# Surrogate-model predictions for possibly hypothetical materials (not first-principles results)

Ba3Mo2O9 (space group C2/c) was studied in ML-HSE06, of the electrons alone, at long wavelengths, where its refraction index equals 2.04.
Na3CuNb4O12 (space group No. 1) was studied in ML-r2SCAN, of the electrons alone, at long wavelengths, where its refraction index equals 2.40.
Mg8ZrTi7O24 (space group No. 146) was studied in ML-r2SCANh, of the electrons alone, at long wavelengths, where its refraction index equals 2.08.
PbCu2F6 (space group No. 2) was studied in ML-HSE, where its refraction index equals 1.660.
InGeSiAs (space group No. 31) was studied in ML-r2SCAN, of the electrons alone, at long wavelengths, where its refraction index equals 3.67.
Within ML-HSE, Ba2(Se2O5)(SeO3) (space group No. 2) is found to have a refraction index of 1.69.
CsRbZr2Cu2Se6 (space group I4/mmm) was studied in ML-HSE, where its refraction index equals 2.72.
Within ML-HSE06, on the structure from r2SCAN, of the electrons alone, at long wavelengths, Na3InZrSiO4(PO4)2 (space group No. 9) is found to have a refraction index of 1.660.
Within ML-HSE, PaF5 (space group No. 12) is found to have a refraction index of 1.535.
Within ML-HSE, CuPb10N4H4Ge4Cl2 (space group P-1) is found to have a refraction index of 3.16.
Within ML-HSE06, on the structure from r2SCAN+U, of the electrons alone, at long wavelengths, Zn2NiTa2O8 (space group No. 15) is found to have a refraction index of 2.06.
Within ML-r2SCAN+U, of the electrons alone, at long wavelengths, MoO3 (space group I-42d) is found to have a refraction index of 2.18.